Surrogate-model predictions

manganese antimonide (10-10) [P63/mmc] on palladium silicide (10-10) [P-62m] by ML-predicted r²SCAN+rVV10 -> work of separation 2.04 J/m^2
P-6m2 TaN(10-10) on I4/mmm Ca4P2O(001) by ML-predicted r²SCAN+rVV10 (remark: this method failed a lab check: work of separation) -> work of separation 1.43 J/m^2
vanadium phosphide (10-10) [P63/mmc] on SrHg(110) [Pm-3m] by ML-predicted r²SCAN+rVV10 -> work of separation 1.58 J/m^2
Fm-3m TaN(100) on Pm-3m MgAg(100) by ML-predicted r²SCAN+rVV10 -> work of separation 1.35 J/m^2
tungsten(100) [Im-3m] on V3B2(110) [P4/mbm] by ML-predicted r²SCAN+rVV10 -> work of separation 5.82 J/m^2
TmIn3(100) [Pm-3m] on niobium diselenide (0001) [P63/mmc] by ML-predicted r²SCAN+rVV10 -> work of separation 1.46 J/m^2
P63/mmc Ti2AlC(0001) on Pm-3m ScRh3(111) by ML-predicted r²SCAN+rVV10 -> work of separation 4.86 J/m^2
I4/mmm WSi2(110) on P63/mmc NbSe2(0001) by ML-predicted r²SCAN+rVV10 -> work of separation 1.31 J/m^2